1. MgBa₂In₂O₆ (No. 139): ML-HSE06 predicted min. direct gap 2.69 eV
2. FeZrC₂ (No. 38): ML-r2SCAN bulk/shear modulus ratio 1.71